Estimates, from a fitted model

# ML-estimated static dielectric constant; ML-estimated thermal conductivity λ [W/(m K)]
Br2CaI6Nd2 | 9 0.459
PbZr0.19Ti0.81O3 | 130 1.67
CaO3Y | 17 4.46
NiO8Ta2Ti | 28 2.46
AlSb0.9Nb0.1O4 | 12 17.1
BiCu3FO8Se2 (Pmmn) | 20 1.45
PbS3Ti | 48 0.83
HBr0.8I0.2 | 4.6 1.23
Ba2TbNb0.8Ta0.2Ce0.018O6.04 (I4/m) | 38 2.24
AsF3 | 8 1.29
CoMnS6Y2 | 17 1.55
Ca6Mn3Nb4O20 | 28 2.02
Ca3Sn4Pb3O15 | 26 2.14
LaNO4 | 9 2.96
KNOTi | 17 5.0
AsNi2Sb2Zr2 | 38 3.24